Values estimated by a neural network for materials that may not exist (not first-principles results):

We ran ML-r2SCAN with HSE06 band edges on the ZrGe2/N-terminated diamond(100) metal-semiconductor junction (remark: this method failed a lab check) and found that its n-type SBH is 3.3 eV.
When MgZnSi2Ag4S8 [P2/c] is calculated with ML-DFT-HSE06, the high-frequency dielectric constant is 5.2.
When amorphous Al2O3-Ta2O5-HfO2 (31.9 mol% HfO2 and 30.3 mol% Ta2O5, balance Al2O3) is calculated with ML-r2SCAN with HSE06's shift (remark: a learned potential made the glass; this method failed a lab check), the predicted optical band gap Eg from the Tauc plot is 4.9 eV.
We ran ML-DFT-r2SCAN on PtGaHf [P2/m] and found that its bulk modulus B0 is 169 GPa.
We ran ML-DFT-r2SCAN on the (10-2) LiScCrO6 surface [P1] and found that its surface energy γ is 0.4 J/m^2.
When the (100) surface of NbFe2B4 [Immm] is calculated with ML-DFT-r2SCAN, the surface energy γ is 3.0 J/m^2.
We ran ML-DFT-r2SCAN on Ag3PdYb3O8 [C2/m] (remark: without LO-TO splitting) and found that its top zone-centre optical mode is 600 cm-1.
We ran ML-HSE06 on a learned potential's paths on Li hopping between interstitial positions in lithium perrhenate (LiReO4) [C2/m] (ion charge: 2, path: the easiest) and found that its E_mig is 0.3 eV.
We ran ML-DFT-HSE06 on C_O in holmium tantalate (HoTaO4) [C2/c] (remark: further charges may be stable; 4f levels left out) and found that its ε(0/-) − Ev is 3.1 eV.
We ran ML-DFT-r2SCAN on the interchange of one Al atom and one Hf atom in Al2Hf3N5 [I4/mmm] (charge: 0) and found that its formation energy of a close antisite pair is -0.2 eV.
We ran ML-r2SCAN on a learned potential's paths on O migration by the vacancy mechanism in BiPdSnO6 [P-31c] (path: the easiest) and found that its E_mig is 1.3 eV.
We ran ML-r2SCAN+rVV10 with HSE06 band edges on the monoclinic Pt3Si(10-1)/tetragonal LaOBr(001) interface (remark: this method failed a lab check) and found that its n-type SBH is 2.1 eV.
We ran ML-DFT-r2SCAN on Cr3Ge on InAlP2(001) and found that its areal energy density of the interface is 1.4 J/m^2.
We ran ML-r2SCAN+U on Mg6Nb3VO14 [Cm] and found that its conduction-band effective mass is 6 m₀.
We ran ML-DFT-r2SCAN on the (331) surface of BeAl2O4 [Fd-3m] and found that its IP is 6.6 eV.
We ran ML-r2SCAN with HSE06 band edges on N_O in SrMgB2O5 [P21/c] (Δμ at the growth limit of lowest defect ΔHf) (remark: further charges may be stable) and found that its ΔHf (EF = E_VBM + Eg/2) is 1.8 eV.
We ran ML-r2SCAN with HSE06 band edges on the Ti4P3/ZnTe(110) metal-semiconductor junction (remark: this method failed a lab check) and found that its n-type SBH is 1.1 eV.
We ran ML-DFT-r2SCAN on the (10-12) surface of Au2ZrZn [P63/mmc] and found that its surface energy γ is 1.5 J/m^2.
When Ag4Cu3 [P6/mmm] is calculated with ML-DFT-r2SCAN, the ΔHf is 0.1 eV per atom.
We ran ML-DFT-r2SCAN on LiCu3Zr2O6 [P63/mcm] and found that its conduction-band effective mass is 1.2 m₀.
We ran ML-r2SCAN+rVV10 on CuMn2YS4 [I-42m] (calculated at 300 K) and found that its lattice thermal conductivity κ_pure of isotopically pure material is 1.9 W m-1 K-1.
We ran ML-r2SCAN+rVV10 on K(110) on Ti-ended CaTiO3(010) (orthorhombic perovskite structure) (remark: this method failed a lab check) and found that its ideal work of separation is 0.9 J/m^2.
We ran ML-DFT-r2SCAN on the Ag(I) alloy at 400 K and found that its ΔG_seg at grain boundaries is -0.7 eV.
We ran ML-HSE06 + SOC on an InAs0.6875P0.3125/Hg0.0625Cd0.9375Se heterostructure, strained to In0.25Ga0.75As (001) (remark: this method failed a lab check) and found that its ΔEc (Hg0.0625Cd0.9375Se relative to InAs0.6875P0.3125) is -0.1 eV.
When Y3Ni4Zn4 [Immm] is calculated with ML-DFT-r2SCAN, the bare plasma frequency ωpl is 3.9 eV.
When a-Ge0.9Si0.1O1.45N0.36 on top of single-layer WS2 is calculated with ML-r2SCAN with hybrid band edges (remark: a learned potential made the glass; this method failed a lab check), the conduction band offset (Ge0.9Si0.1O1.45N0.36 minus WS2) is 0.3 eV.
We ran ML-DFT-r2SCAN on LiCu2 [Fd-3m] and found that its bare plasma frequency ωpl is 7.1 eV.
We ran ML-r2SCAN+rVV10 on Ti3Y2Se2 [C2/m] and found that its predicted bandgap is 0.0 eV.
We ran ML-DFT-r2SCAN on the dilute limit of Sn doping in bcc calcium and found that its dissolution energy from the elemental solute is -1.4 eV.
We ran ML-DFT-r2SCAN on Sr4Au3Al [Pmm2] and found that its bulk modulus B0 is 37 GPa.
When SrCr2Te4 [Pmmn] is calculated with ML-r2SCAN+U and HSE06, the high-frequency dielectric constant is 10.
We ran ML-r2SCAN+rVV10 on CaMg3Pd4Se4 [P63/mmc] and found that its G-modulus is 27 GPa.